Rough figures, taken from calculations and perturbed at random

bixbyite Y2O3, Si_Y substitutional defect adjacent to a single O vacancy
functional: approximate HSE06
binding energy (positive if they attract) (Si_Y(-1) + v_O(0) → Si_Y–v_O(-1)): 1.15 eV